Properties predicted by machine learning (not calculations):

Cr2ZnGe (P4/mbm) / ML-HSE06 hybrid DFT / estimated band gap 0.00 eV
Bi4MgO9 (P2/c) / ML-GW (G0W0 from r2SCAN) / estimated band gap 2.60 eV
Rb2 Se2 (P$\bar{6}$2m) / ML-GGA-PBEsol / B$_{0}$ 14.8 GPa
amorphous Al53Ni47 oxide / ML-r2SCAN+rVV10 (remark: a learned potential made the glass) / formation energy per atom -2.59 eV atom⁻¹